# Learned estimates of DFT results for materials that may not exist (not simulated directly)

We ran ML-r²SCAN on orthorhombic Rb$_5$Fe$_5$Te$_6$S$_4$ (Pbcn) and found that its conduction-band effective mass is 8 mₑ.
When the (10$\bar{1}$1) facet of hexagonal titanium vanadium selenide (Ti$_3$VSe$_4$) (P6$_3$/mmc) is calculated with an ML model of the study of adsorption in HSE06+D4 (starting from r2SCAN+rVV10's structures), the hydrogen adsorption energy E$_{ads}$ at the HSE06-D4 level is -0.7 eV.
When triclinic Hf$_7$ScIn$_8$Cu$_8$Pd$_8$ (P1) is calculated with ML-r²SCAN, the formation enthalpy is -0.5 eV per atom.
When the Mn–Si antisite pair in cubic manganese silicide (Mn$_{11}$Si$_5$) (Pm$\bar{3}$m) (charge: 0) is calculated with ML-r²SCAN, the formation energy of a close antisite pair is 0.9 eV.
When the single-layer PtSe$_2$/TiSe$_2$ interface is calculated with ML-r2SCAN+rVV10, the unrelaxed work of adhesion is 0.3 J m⁻².
We ran ML-r2SCAN+rVV10 on a Sn(100)/baddeleyite-structured ZrO$_2$(111) stack (remark: this method failed a lab check) and found that its interfacial cleavage energy is 0.5 J m⁻².
We ran ML-r²SCAN on the (100) surface of BaHfSF4 (Pbcm) (from the bulk band edges) and found that its ionization potential is 6.2 eV.
When the (0001) facet of rhombohedral Ni-Au-In compound Ni$_3$Au$_2$In$_2$ (R$\bar{3}$m) is calculated with ML-r²SCAN, the work function is 4.6 eV.
When tetragonal Zn$_4$TeSe$_2$S (P$\bar{4}$m2) (evaluated at temperature T = 300 K) is calculated with ML-r2SCAN+rVV10, the isotopically pure lattice thermal conductivity is 12 W m-1 K-1.
We ran ML-r2SCANh on NaLiBe3O4 (P-1) and found that its formation enthalpy is -2.6 eV per atom.
When the (20$\bar{2}$1) facet of hexagonal magnesium ruthenium boride (MgRu$_3$B$_2$) (P6/mmm) is calculated with ML-r2SCAN+rVV10, the work function is 4.5 eV.
When monoclinic rubidium tungsten chloride (RbWCl$_6$) (C2/c) is calculated with ML-HSE06, the electronic dielectric constant is 3.6.
When orthorhombic K$_5$PS$_4$Cl$_2$ (Amm2) is calculated with ML-r2SCAN+rVV10, the predicted E$_g$ is 3.1 eV.
We ran ML-HSE06 on orthorhombic Sn$_2$SeS (Cmc2$_1$) and found that its predicted E$_g$ is 1.1 eV.
We ran ML-r²SCAN on rhombohedral sodium lanthanum selenide (NaLaSe$_2$) (R$\bar{3}$m) and found that its modulus of rigidity is 22 GPa.
We ran ML-r2SCAN with HSE06 band edges on O vacancy in Ho2OS2 (P21/c) (remark: further charges may be stable; 4f levels left out) and found that its transition level ε(0/+) measured from the VBM is 2.6 eV.
When terbium on the tin site in Sn2RuNiNb2 (I-42d) is calculated with ML-HSE06 (remark: further charges may be stable; 4f levels left out), the transition level ε(0/+) measured from the VBM is 0.1 eV.
We ran ML-r2SCAN with HSE06's shift on amorphous Sc95La5 oxide (remark: a learned potential made the glass; this method failed a lab check) and found that its predicted Tauc gap is 5.4 eV.
When Al on Sb's site in AlSb (F-43m) is calculated with ML-r2SCAN with HSE06 band edges (remark: further charges may be stable), the transition level ε(0/+) measured from the VBM is 0.3 eV.
When the (10$\bar{1}$0) facet of trigonal rubidium scandium telluride (Rb$_3$Sc$_8$Te$_{12}$) (P$\bar{3}$m1) is calculated with ML-r2SCAN+rVV10, the work function is 3.5 eV.
When F$_{Te}$ in monoclinic CuCrP$_2$Te$_6$ (C2) is calculated with ML-r2SCAN with HSE06 band edges (remark: further charges may be stable), the transition level ε(0/+) measured from the VBM is 0.4 eV.
We ran ML-r2SCAN+rVV10 on P6/mmm YbSi2(11-20) on P-4m2 AlInP2(001) [zincblende (100)] (remark: this method failed a lab check) and found that its work of separation (WoS) is 1.2 J m⁻².
When the (111) facet of orthorhombic Nb-Fe-Co compound NbFeCo$_{14}$ (Cmmm) is calculated with an ML model of the study of adsorption in HSE06 (starting from r2SCAN's structures), the HSE06-calculated sulfur adsorption energy ΔE_S is -2.6 eV.
We ran ML-r2SCAN+rVV10 on amorphous AlBSiPO$_x$ (Al:B:Si:P = 31:30:28:11) (remark: a learned potential made the glass) and found that its Young's modulus of elasticity is 59 GPa.
When orthorhombic Ga-Sr-Rh-Bi compound Ga$_2$SrRhBi$_2$ (Pmc2$_1$) is calculated with ML-r2SCAN+rVV10, the predicted E$_g$ is 0.0 eV.
When amorphous Ge–As–Sb–Se (23 at.% Ge, 18 at.% As, 51 at.% Sb and 8 at.% Se) is calculated with ML-r2SCAN+D3 (remark: a learned potential made the glass), the predicted bandgap without tail states is 1.1 eV.
When AlI2 (R-3m) is calculated with ML-HSE06, on the structure from r2SCAN+D4, the high-frequency dielectric constant (HSE06) is 4.1.
When neutral Vac$_{O}$ in α-Bi$_2$B$_8$O$_{15}$ (under oxygen-rich conditions) is calculated with ML-r²SCAN, the E$_f$ is 4.9 eV.
We ran ML-HSEsol on Cs2Au2As (Fdd2) and found that its formation enthalpy is -0.4 eV per atom.
We ran ML-r²SCAN on an isolated Mn impurity in fcc Rh and found that its enthalpy of dissolution of the solute from its elemental form is -0.8 eV.
When the (100) surface of RbLiS (P4/nmm) (from the bulk band edges) is calculated with ML-HSE06, the ionization potential is 4.5 eV.
When the (001) facet of tetragonal manganese aluminum copper oxide (MnAl$_6$Cu$_2$O$_{12}$) (P4mm) (from the bulk band edges) is calculated with ML-r2SCAN+U, the ionization potential is 5.4 eV.